crystal; symmetry; system; method; ionization energy [eV]
AlCa₅GeP₅; P1̄, no. 2; (001) facet, from the bulk band edges; ML-hybrid DFT (HSE06); 3.78
BaSe; Pm-3m; (110) surface, from the bulk band edges; ML-hybrid DFT (HSE06); 4.26
Bi₂O₂Se (bismuth oxyselenide); I4/mmm, no. 139; (101) facet, from the bulk band edges; ML-hybrid DFT (HSE06); 4.59
AlGaF₆; P312, no. 149; (112̄0) facet, from the bulk band edges; ML-hybrid DFT (HSE06); 12.06